A fitted model's guesses for known or invented materials.

We ran ML-DFT (r2SCAN) on orthorhombic ZnCu2SiSe2S2 (space group Fmm2) (remark: without LO-TO splitting) and found that its highest zone-center phonon frequency is 464 cm-1.
When orthorhombic LaSiNbO6 (space group Pna2_1) is calculated with ML-hybrid DFT (HSE06) (remark: without LO-TO splitting), the highest zone-center phonon frequency is 985 cm-1.
When orthorhombic TiHf2O3N2 (space group Cmc2_1) is calculated with ML-DFT (r2SCAN) (remark: without LO-TO splitting), the highest zone-center phonon frequency is 806 cm-1.
We ran ML-DFT (r2SCAN) on CaMg3Ga4B4O16 (space group Cmcm) (remark: without LO-TO splitting) and found that its highest zone-center phonon frequency is 1267 cm-1.